ML estimates for possibly hypothetical materials (not first-principles results)

Crystal; Space group; Functional; Reflectivity (650 nm) [%]
Sr₃Zn₄Ga₂Cu₃Ru₃; P4/mmm, no. 123; ML-r²SCAN; 44.0